## Al0.875Ga0.125As0.875P0.125/AlAs0.25P0.75 heterojunction, coherently strained to (001)-oriented GaAs
ML-HSE06 + spin-orbit coupling results
remark: this method failed a lab check
conduction band offset of the second layer with respect to the first layer: -0.4 eV

## ringwoodite (Mg2SiO4), F atom occupying an O lattice site, at the allowed chemical potentials that minimize its formation energy
ML-r²SCAN with HSE06 band edges results
remark: further charges may be stable
E_form (EF at midgap): 1.5 eV

## ZnO–B2O3–SrO glass (70.7 mol% ZnO, 10.5 mol% B2O3, 18.8 mol% SrO)
ML-r²SCAN+rVV10 results
remark: a learned potential made the glass
modulus of elasticity: 70 GPa

## tetragonal Zr3Te (110)/cubic MnSe (100)
ML-r²SCAN+rVV10 with HSE06 band edges results
remark: this method failed a lab check
barrier height ΦBn: 1.0 eV

## rhombohedral CdInAsS (R3m), Sn atom occupying an In lattice site
ML-DD-RSH-CAM results
remark: further charges may be stable
E(+/0) - E_VBM: 1.1 eV

## Hf5Sc8Nb15V12C40 (Pmm2)
ML-DFT (r2SCAN) results
predicted electronic band gap: 0.0 eV

## In0.75Ga0.25As0.1875P0.8125/Zn0.3125Cd0.6875Se on InP(001)
ML-HSE06 + spin-orbit coupling results
remark: this method failed a lab check
conduction band offset of the second layer with respect to the first layer: -0.1 eV

## tetragonal Ga2SbAs (P-4m2), C atom occupying an As lattice site, at the allowed chemical potentials that minimize its formation energy
ML-r²SCAN+rVV10 with HSE06 band edges results
remark: further charges may be stable
E_form (EF at midgap): 1.8 eV